{"formula": "AgCuF6", "sg": "P312, #149", "xc": "ML-r²SCAN and HSE06", "ε_∞": 5.12}